Predictions of a model fitted to DFT (not calculations):

Calculations on monoclinic Na$_{2}$Be$_{35}$C$_{8}$N$_{16}$ in #12 with ML-r2SCAN yield an electron band mass of 0.81 mₑ. Calculations on beta1-K2ThF6 with ML-HSE06 yield an estimated energy band gap of 9.09 eV.